Machine-learning estimates, not calculations

Within ML-estimated HSE06, the complex formed by a phosphorus-for-nitrogen substitution and a tin-for-gallium substitution in wurtzite GaN is found to have an E_bind for Fermi level at the valence band maximum (energy released on pairing) of -0.23 eV.
Within surrogate HSE06, the complex formed by a fluorine-for-oxygen substitution and a phosphorus-for-oxygen substitution in cubic Sc2O3 (Ia-3) is found to have an E_bind for F_O⁺¹ + P_O⁻¹ -> (F_O–P_O)⁰ (energy released on pairing) of 0.59 eV.
Ti on Hf's site next to W on Hf's site in monoclinic HfO2 (P21/c) was studied in ML-predicted HSE06, where its E_bind for neutral pair from neutral constituents (energy released on pairing) equals 0.12 eV.
Within ML-predicted HSE06, the complex formed by a niobium-for-cerium substitution and an interstitial potassium atom in ceria (CeO2) is found to have an E_bind for Nb_Ce⁺² + K_i⁺¹ -> (Nb_Ce–K_i)⁺³ (energy released on pairing) of 0.19 eV.
Within estimated HSE06, Nb on Si's site next to Y on Si's site in α-quartz SiO2 (P3221) is found to have an E_bind for Nb_Si⁺¹ + Y_Si⁺¹ -> (Nb_Si–Y_Si)⁺² (energy released on pairing) of 0.25 eV.
Sb on C's site next to interstitial Si in 4H-SiC (P63mc) was studied in estimated HSE06, where its E_bind for neutral pair from neutral constituents (energy released on pairing) equals 0.99 eV.
Se on O's site next to W on Hf's site in HfZrO4 (Pc) (an ordered alloy) was studied in surrogate HSE06, where its E_bind for Se_O⁰ + W_Hf⁻¹ -> (Se_O–W_Hf)⁻¹ (energy released on pairing) equals 0.83 eV.
Zn on C's site next to interstitial Li in C (Fd-3m) was studied in ML-predicted HSE06, where its E_bind for Zn_C⁻¹ + Li_i⁺¹ -> (Zn_C–Li_i)⁰ (energy released on pairing) equals 2.98 eV.
The complex formed by a niobium-for-gallium substitution and a silicon-for-gallium substitution in zinc blende GaAs (F-43m) was studied in ML-estimated HSE06, where its E_bind for Nb_Ga⁰ + Si_Ga⁺¹ -> (Nb_Ga–Si_Ga)⁺¹ (energy released on pairing) equals 0.09 eV.
Within ML-predicted HSE06, the complex formed by a titanium-for-indium substitution and an interstitial lithium atom in cubic In2O3 is found to have an E_bind for Ti_In⁺¹ + Li_i⁺¹ -> (Ti_In–Li_i)⁺² (energy released on pairing) of -0.24 eV.
The complex formed by a rhenium-for-aluminum substitution and an interstitial chlorine atom in alpha-Al2O3 (R-3c) was studied in ML-HSE06, where its E_bind for Re_Al⁺¹ + Cl_i⁺¹ -> (Re_Al–Cl_i)⁺² (energy released on pairing) equals 0.61 eV.
Within ML-predicted HSE06, the complex formed by an yttrium-for-lanthanum substitution and an interstitial copper atom in hexagonal La2O3 is found to have an E_bind for Fermi level at the conduction band minimum (energy released on pairing) of 0.09 eV.
The complex formed by an arsenic-for-silicon substitution and an interstitial lithium atom in Si2N2O (Cmc21) was studied in estimated HSE06, where its E_bind for As_Si⁻¹ + Li_i⁻¹ -> (As_Si–Li_i)⁻² (energy released on pairing) equals 1.53 eV.
The complex formed by a vacancy on the nitrogen sublattice and an interstitial manganese atom in h-BN (P63/mmc) was studied in ML-predicted HSE06, where its E_bind for V_N⁻¹ + Mn_i⁰ -> (V_N–Mn_i)⁻¹ (energy released on pairing) equals 3.32 eV.
The complex formed by an aluminum-for-indium substitution and a niobium-for-indium substitution in zinc blende InP (F-43m) was studied in ML-predicted HSE06, where its E_bind for neutral pair from neutral constituents (energy released on pairing) equals -0.03 eV.
Within surrogate HSE06, the complex formed by a substitutional carbon impurity and a substitutional tellurium impurity in α-Ge is found to have an E_bind for C_Ge⁰ + Te_Ge⁺² + 2 e⁻ -> (C_Ge–Te_Ge)⁰ (energy released on pairing) of 0.42 eV.
Ga on O's site next to W on Y's site in cubic Y2O3 (Ia-3) was studied in ML-predicted HSE06, where its E_bind for Ga_O⁰ + W_Y⁺¹ -> (Ga_O–W_Y)⁺¹ (energy released on pairing) equals 1.92 eV.
The complex formed by a silver-for-aluminum substitution and a sodium-for-aluminum substitution in cubic AlAs was studied in ML-HSE06, where its E_bind for Ag_Al⁻¹ + Na_Al⁻¹ -> (Ag_Al–Na_Al)⁻² (energy released on pairing) equals 0.14 eV.
Within surrogate HSE06, the complex formed by an indium-for-zinc substitution and an interstitial nitrogen atom in zinc blende ZnSe is found to have an E_bind for In_Zn⁺¹ + N_i⁺¹ -> (In_Zn–N_i)⁺² (energy released on pairing) of -0.32 eV.
Within surrogate HSE06, the complex formed by an aluminum-for-tungsten substitution and a lanthanum-for-tungsten substitution in 2H-WS2 (P63/mmc) is found to have an E_bind for Al_W⁻¹ + La_W⁻¹ -> (Al_W–La_W)⁻² (energy released on pairing) of 0.72 eV.
Within ML-estimated HSE06, the complex formed by a silver-for-molybdenum substitution and a copper-for-molybdenum substitution in molybdenite (MoS2) (P63/mmc) is found to have an E_bind for Fermi level at the valence band maximum (energy released on pairing) of 0.9 eV.
Within surrogate HSE06, the complex formed by a potassium-for-hafnium substitution and a magnesium-for-silicon substitution in HfSiO4 (I41/amd) is found to have an E_bind for Fermi level in the middle of the gap (energy released on pairing) of -1.86 eV.
The complex formed by a fluorine-for-oxygen substitution and a titanium-for-silicon substitution in zircon-type ZrSiO4 was studied in ML-estimated HSE06, where its E_bind for F_O⁺¹ + Ti_Si⁰ -> (F_O–Ti_Si)⁺¹ (energy released on pairing) equals 0.34 eV.
Within surrogate HSE06, the complex formed by interstitial zinc and interstitial zinc in zincite (ZnO) is found to have an E_bind for Zn_i⁺² + Zn_i⁺² + 2 e⁻ -> (Zn_i–Zn_i)⁺² (energy released on pairing) of -0.53 eV.